Estimated by a model fitted to DFT

Task: estimate the ML-estimated HSE06 result for substitutional S on the O sublattice paired with interstitial Cl in θ-Al2O3.
Answer: energy gain upon S_O(+2) + Cl_i(+1) → S_O–Cl_i(+3) 0.21 eV